{"formula": "orthorhombic AlAuY4O", "sg": "Cmcm", "xc": "ML-r2SCAN meta-GGA", "VLT (10 nm film) [%]": 29.5}
{"formula": "monoclinic RhAuZr2", "sg": "P21/m", "xc": "ML-r2SCAN meta-GGA", "VLT (10 nm film) [%]": 25.0}
{"formula": "orthorhombic MoRa4P4", "sg": "Pnn2", "xc": "ML-r2SCAN meta-GGA", "VLT (10 nm film) [%]": 51.2}
{"formula": "cubic AuPd4La", "sg": "F-43m", "xc": "ML-r2SCAN meta-GGA", "VLT (10 nm film) [%]": 21.8}
{"formula": "tetragonal Rh8PtFe2Zn6Mg8", "sg": "P4/mmm", "xc": "ML-r2SCAN meta-GGA", "VLT (10 nm film) [%]": 25.3}
{"formula": "tetragonal InAu2Rh4Mg", "sg": "P4/mmm", "xc": "ML-r2SCAN meta-GGA", "VLT (10 nm film) [%]": 23.1}
{"formula": "tetragonal Al2La3", "sg": "P4/mbm", "xc": "ML-r2SCAN meta-GGA", "VLT (10 nm film) [%]": 25.8}
{"formula": "orthorhombic WCo9FeY3", "sg": "Pmmn", "xc": "ML-r2SCAN meta-GGA", "VLT (10 nm film) [%]": 18.1}
{"formula": "monoclinic Bi3Ca2Sb2", "sg": "C2/m", "xc": "ML-r²SCAN+rVV10", "VLT (10 nm film) [%]": 21.4}
{"formula": "orthorhombic Er2Zr2CoSi6Au", "sg": "Cmcm", "xc": "ML-r2SCAN meta-GGA", "VLT (10 nm film) [%]": 22.9}
{"formula": "monoclinic Hf9Cs2N12", "sg": "C2/m", "xc": "ML-r2SCAN meta-GGA", "VLT (10 nm film) [%]": 86.5}
{"formula": "orthorhombic CuCa2Ge6", "sg": "Amm2", "xc": "ML-r2SCAN meta-GGA", "VLT (10 nm film) [%]": 27.2}
{"formula": "cubic Al2Nb3C", "sg": "P4132", "xc": "ML-r2SCAN meta-GGA", "VLT (10 nm film) [%]": 20.3}
{"formula": "tetragonal In4La3Ca", "sg": "P4/nmm", "xc": "ML-r2SCAN meta-GGA", "VLT (10 nm film) [%]": 21.4}
{"formula": "tetragonal Ni3ScBa2As4", "sg": "P-4m2", "xc": "ML-r2SCAN meta-GGA", "VLT (10 nm film) [%]": 42.9}
{"formula": "monoclinic In2Au8Mg", "sg": "C2/m", "xc": "ML-r2SCAN meta-GGA", "VLT (10 nm film) [%]": 26.3}